Values estimated by a neural network:

When CoP4O12 [P2_1] (at 300 kelvin) is calculated with ML-r2SCAN+U, the frequency below which heat is carried (50%) is 57.2 cm-1.